Neural-network predictions for real and hypothetical materials (not calculations)

Calculations on LaCo5Sb4 (space group P-3m1, No. 164) with ML-r2SCAN+rVV10 yield a free-carrier plasma frequency of 2.72 eV.
With ML-r2SCAN, we obtain for La12Pd6Sb (space group Im-3, No. 204) a predicted band gap E_g of 0.00 eV.
With ML-r2SCAN+rVV10 with HSE06 band edges, we obtain for a Li (110)/monazite-type LaPO4 (010) stack a Schottky barrier Φ_n of 1.88 eV.
With ML-HSE06, we obtain for Ba7HfN6 (space group Pbcn) a predicted band gap E_g of 1.92 eV.
Calculations on a K (110)/scheelite-type BaWO4 (001) stack with ML-r2SCAN+rVV10 with HSE06 band edges yield a Schottky barrier Φ_n of 0.62 eV.
With ML-r2SCAN, we obtain for ScMgZn4 (space group F-43m, No. 216) a shear modulus of 49 GPa.
Calculations on Y2Sn9Bi4Te6S12 (space group P2, No. 3) with ML-r2SCAN+rVV10 yield a bulk modulus of 40.1 GPa.
Calculations on the interface of In0.3125Al0.6875P0.5Sb0.5 with In0.375Ga0.625As0.625P0.375, coherently strained to (001)-oriented AlAs0.25Sb0.75 with ML-HSE06 + SOC (remark: this method failed a lab check) yield a valence-band offset (In0.3125Al0.6875P0.5Sb0.5 minus In0.375Ga0.625As0.625P0.375) of -0.10 eV.